| Crystal | Symmetry | Case | Functional | Remark | Result |
|---|---|---|---|---|---|
| CdHg$_{3}$Se$_{4}$ | #227 | - | ML-r2SCAN+rVV10 | - | interband contribution to ε$_{2}$ at 1 eV 1.8 |
| K4SiS4 | Cc | - | ML-HSE06 | - | predicted E$_{g}$^dir 4.1 eV |
| Sr3Al3P2Pt19 | Fmm2 | - | ML-r2SCAN | - | ρλ product along the best axis 17 ×10⁻¹⁶ Ω m² |
| YSc$_{3}$ZnAg$_{8}$P$_{2}$ | #166 | - | ML-r2SCAN | - | density of states at the Fermi level 0.43 per eV per atom |
| Y2TaAlO7 | C2/m | - | ML-r2SCAN with independent particles and HSE06's gap | - | Abbe number 42 |
| AlPdSb | #186 | - | ML-r2SCAN | - | spin-orbit-corrected cohesive energy E$_{coh}$ 3.8 eV per atom |
| LiBO$_{2}$ | #62 | at T = 300 K | ML-r2SCAN | - | phonon frequency at which cumulative κ$_{lat}$ reaches 50% of the total 92 cm⁻¹ |
| TlGaAl$_{2}$As$_{4}$ | #31 | As-site C (CAs) | ML-r2SCAN with HSE06 band edges | further charges may be stable | (0/-) charge transition level below the CBM 1.4 eV |
| Ca$_{2}$NiCr$_{3}$ | #194 | - | ML-r2SCAN | - | solar absorptance at zero transmittance 44 % |
| Ta3B4 | Immm | - | ML-r2SCAN | - | 550 nm reflectance 51 % |
| Mn13Al11 | P-3m1 | - | ML-r2SCAN | - | maximum plasma energy ħω_p 2.2 eV |
| Sc$_{3}$Mg | #123 | - | ML-r2SCAN | - | interband contribution to ε$_{2}$ at 0.75 eV 40 |
| Sr6AgIn2 | P42/mnm | - | ML-r2SCAN | - | interband contribution to ε$_{2}$ at 3 eV 4.4 |
| Ti$_{2}$Ni$_{3}$Zn | #164 | - | ML-r2SCAN | - | maximum on-site magnetic moment 0.31 Bohr magnetons |
| Ba$_{3}$Zn$_{3}$Ga | #12 | - | ML-r2SCAN | - | fraction of daylight transmitted by a 10-nm-thick film 37 % |
| Ba$_{6}$PdPtAg$_{2}$ | #14 | - | ML-r2SCAN | - | bulk modulus under hydrostatic loading 20 GPa |
| Na$_{4}$YBe$_{4}$F$_{15}$ | #40 | - | ML-r2SCAN shifted to the HSE06 gap | - | Δn(589 nm) 0.004 |
| Ca$_{3}$CeTi$_{4}$O$_{12}$ | #139 | - | ML-r2SCAN+U | - | elastic constant C$_{33}$ 329 GPa |
| CsRbTeSe | #156 | - | ML-r2SCAN+rVV10 | - | cell volume per atom 45 Å3/atom |
| Zr$_{3}$GeSi | #65 | - | ML-r2SCAN | - | solar absorptance at zero transmittance 48 % |
| Li$_{2}$Cr$_{2}$O$_{7}$ | #1 | - | ML-HSE06 | - | index of refraction 1.8 |
| Y$_{9}$Fe$_{5}$Ge$_{6}$ | #65 | - | ML-r2SCAN | - | Poisson coefficient 0.25 |
| Y$_{3}$Si$_{3}$Ni$_{3}$PRu | #51 | - | ML-r2SCAN | - | elastic constant C$_{12}$ 88 GPa |
| Y$_{12}$Te$_{6}$H$_{4}$Se$_{3}$N$_{12}$ | #12 | - | ML-r2SCAN | - | clamped-ion polarisability 82 Å³ per formula unit |